CaTh7 (P-6m2)
functional: ML-r2SCAN
v_F,rms: 3.4 ×10⁵ m/s

tetragonal CuI5Tl2 (I4mm, tetragonal)
functional: ML-r²SCAN+rVV10 shifted to the HSE06 gap
theoretical maximum power conversion efficiency of a 0.5 μm thick solar cell from direct absorption: 28 %

tetragonal La3Pt4ScSr2 (P-4m2, tetragonal)
functional: ML-r2SCAN
elastic constant C66: 21 GPa

tetragonal Ag6Al2Ga3Mg (I-4, tetragonal)
functional: ML-r2SCAN
reflectance at 650 nm: 77 %

trigonal GaO6RbTi2 (P312, trigonal)
functional: ML-PBE0
density: 3.8 g/cm^3

hexagonal BiC2PTi4 (P-6m2, hexagonal)
functional: ML-r2SCAN
mean interband ε″ (800–2500 nm): 38

triclinic AsO6Y3 (P-1, triclinic)
functional: ML-r²SCAN+rVV10
cohesion energy: 6.5 eV/atom

monoclinic Eu3Se2TeY6 (C2/m, monoclinic)
functional: ML-r2SCAN
L* value: 70

orthorhombic Co2Mn3Y (Cmmm, orthorhombic)
functional: ML-r2SCAN
magnetization: 0.95 T

triclinic H3O9P5 (P-1, triclinic)
functional: ML-r2SCAN
frequency of the most intense IR-active phonon: 1276 cm-1

tetragonal La2RuZn (P4/mmm, tetragonal)
functional: ML-r2SCAN
elastic constant C66: 19 GPa

orthorhombic Na3Nb4O21V4 (Cmmm, orthorhombic)
functional: ML-r2SCAN
cohesion energy: 6.0 eV/atom

triclinic C12H12BF2N3O (P-1, triclinic)
functional: ML-r²SCAN+rVV10 shifted to the HSE06 gap
direct absorption onset at α = 10 μm⁻¹: 3.4 eV

monoclinic PdSb2Te2 (C2/m, monoclinic)
functional: ML-r²SCAN+rVV10
interband contribution to ε_2 at 5 eV: 5.3

tetragonal Cu2OTh2Ti2 (I4/mmm, tetragonal)
functional: ML-r2SCAN
elastic constant C11: 190 GPa

monoclinic I6VXe (P21/c, monoclinic)
functional: ML-r²SCAN+U+rVV10
elastic constant C13: 5 GPa

Pd2PtSe6 (C2/m)
functional: ML-r²SCAN+rVV10
cohesive energy with SOC: 3.7 eV/atom

cubic Ca3ErFe4O12 (Im-3, cubic)
functional: ML-r²SCAN+U
vibrational Helmholtz free energy at 200 K: 49 meV per atom

trigonal GaRh2Si6 (P-3, trigonal)
functional: ML-r2SCAN
v_F,rms: 6.1 ×10⁵ m/s

hexagonal Ga2Ir3Nd (P6/mmm, hexagonal)
functional: ML-r2SCAN
bare intraband plasma frequency ħω_p: 5.3 eV

tetragonal InZr2 (I4/mcm, tetragonal)
functional: ML-r2SCAN
elastic constant C13: 75 GPa

monoclinic BiSc3Te2 (C2/m, monoclinic)
functional: ML-r2SCAN
elastic constant C12: 34 GPa

orthorhombic Ba8Ge12Ti3Zn3 (Cmce, orthorhombic)
functional: ML-r2SCAN
maximum phonon frequency: 299 cm-1

CaF2 (110) on AlInAs2 (112) [zincblende (110)], fit 2
functional: ML-r²SCAN+rVV10 with HSE06 band edges
E_c(CaF2) - E_c(AlInAs2): 2.1 eV

rhombohedral AsBi2S (R3m, rhombohedral)
functional: ML-r2SCAN
transverse wave speed c_T: 1.2 km/s

hexagonal BaF9Ir (P63/mmc, hexagonal), (10-10) slab
functional: ML-r2SCAN
azimuthally averaged tensile surface stress: 0.3 N/m

monoclinic Al2BiO6Y (P21/m, monoclinic)
functional: ML-r2SCAN
gap to the next-higher conduction band: 0.3 eV

rhombohedral Ir3Sc4 (R-3c, rhombohedral)
functional: ML-r2SCAN
L* value: 78

orthorhombic O6Rb2SeTe (Pnma, orthorhombic)
functional: ML-r2SCAN
estimated derivative of the band gap with respect to ln V: 0.5 eV

trigonal Au6Bi2Ca (P-3m1, trigonal)
functional: ML-r2SCAN
interband contribution to ε_2 at 0.5 eV: 60

orthorhombic CrF3O (P212121, orthorhombic)
functional: ML-r²SCAN+U and HSE06
highest infrared-active longitudinal optical mode frequency: 1036 cm-1

orthorhombic GaLiNiOsZn3 (Cmcm, orthorhombic)
functional: ML-r2SCAN
lowest Drude plasma frequency: 3.2 eV